Estimates, from a fitted model

For each compound: ML-estimated fundamental band gap [electronvolts]; ML-estimated point of fusion [K]; ML-estimated formation energy [eV/atom]; ML-estimated Vickers hardness [GPa]
europium zinc manganese sulfide EuZnMnS4 (Ama2, no. 40) 1.50 1362 -1.36 2.82
In3Tl2Li3Ge3Se13 2.04 938 -0.67 2.09
Ca0.3Eu0.001MgGe2.699O6 (C2/c, no. 15) 5.07 1519 -2.30 9.9
Ga0.005Ge0.995Se2 2.34 944 -0.34 1.65
Tl3Sb2S7 1.78 705 -0.27 0.62
sodium potassium oxide Na1.88K0.12O 3.41 1204 -1.44 2.02
Tl2Li13.72Na0.28Tb3O14 3.78 1417 -2.32 4.47
indium aluminum sulfide InAlS3 2.85 1231 -1.06 3.27